# A fitted model's guesses for possibly hypothetical materials

Calculations on amorphous Sc23Ge5Se51S21 with ML-r2SCAN+rVV10 (remark: a learned potential made the glass) yield a ΔEf of -0.92 eV per atom.

Calculations on amorphous In46Sb54 with ML-r2SCAN+rVV10 (remark: a learned potential made the glass) yield a ΔEf of -0.03 eV per atom.

Calculations on FeNiSiP glass (atomic ratio Fe:Ni:Si:P = 56:8:14:22) with ML-DFT-r2SCAN (remark: a learned potential made the glass) yield a ΔEf of -0.17 eV per atom.

Calculations on amorphous Al63Te28Y9 oxynitride with 47% N with ML-r2SCAN+rVV10 (remark: a learned potential made the glass) yield a ΔEf of -1.90 eV per atom.

With ML-DFT-r2SCAN, we obtain for melt-quenched amorphous Fe₀.₅₈Zr₀.₁₄B₀.₂₈ (remark: a learned potential made the glass) a ΔEf of -0.09 eV per atom.

Calculations on amorphous Ge18Te36S46 with ML-r2SCAN+rVV10 (remark: a learned potential made the glass) yield a ΔEf of -0.10 eV per atom.

Calculations on amorphous W57Al29Zr14 with ML-DFT-r2SCAN (remark: a learned potential made the glass) yield a ΔEf of 0.14 eV per atom.

With ML-r2SCAN+rVV10, we obtain for glassy ZrYSrOxNy (Zr:Y:Sr = 74:20:6, O:N = 63:37) (remark: a learned potential made the glass) a ΔEf of -2.90 eV per atom.

With ML-r2SCAN+rVV10, we obtain for glassy Ga₀.₂₂Ge₀.₂₇Te₀.₁₅Se₀.₃₆ (remark: a learned potential made the glass) a ΔEf of -0.27 eV per atom.

With ML-r2SCAN+rVV10, we obtain for amorphous Mo64Zr36 oxynitride with 5% N (remark: a learned potential made the glass) a ΔEf of -2.67 eV per atom.

Calculations on glassy Si₀.₆₄Al₀.₂₉Li₀.₀₇O₁.₇₅ with ML-r2SCAN+rVV10 (remark: a learned potential made the glass) yield a ΔEf of -3.00 eV per atom.

With ML-r2SCAN+rVV10, we obtain for glassy N-H (13 at.% H, balance N, mass density 3.220 g cm⁻³) (remark: a learned potential made the glass) a ΔEf of 0.16 eV per atom.

With ML-r2SCAN+rVV10, we obtain for glassy Ge₀.₈₁Mg₀.₁₉O₁.₈₁ (remark: a learned potential made the glass) a ΔEf of -1.90 eV per atom.

Calculations on melt-quenched amorphous W₀.₉₂Ge₀.₀₈ with ML-r2SCAN+rVV10 (remark: a learned potential made the glass) yield a ΔEf of 0.39 eV per atom.

With ML-r2SCAN+rVV10, we obtain for glassy C-H-B (33 at.% H and 11 at.% B, balance C, mass density 2.283 g cm⁻³) (remark: a learned potential made the glass) a ΔEf of 0.29 eV per atom.

Calculations on melt-quenched amorphous Fe₀.₇₃K₀.₂₄W₀.₀₃ with ML-DFT-r2SCAN (remark: a learned potential made the glass) yield a ΔEf of 0.25 eV per atom.